Estimates, from a fitted model

Columns: ML-estimated elastic constant C12 [GPa]; ML-estimated melting point [kelvins]; ML-estimated ΔH_f [eV/at.]; ML-estimated volume per atom [Å³]
intermetallic ErCu₆.₈Ga₅.₂ 76 1128 -0.27 14.39
intermetallic Mg₀.₉Al₀.₁ 24.3 841 -0.04 22.5
intermetallic CeSn 33.6 1753 -0.82 30.5
niobium germanide Nb₃.₈Ge₀.₂ 138 2343 -0.08 17.85
zinc manganese oxide Zn₁.₃Mn₁.₇O₄ 106 1743 -1.98 10.61
intermetallic VEu₂ 15.7 1015 0.08 32.2
CeC 51 2133 -0.47 18.91
silver antimonide Ag₀.₇₃Sb₀.₂₇ 68 869 0.00 19.14
Er0.97Y0.03 29.5 1714 -0.09 30.6
Se0.3Ti0.69Cr1.5075In0.5025 59 1568 -0.26 15.41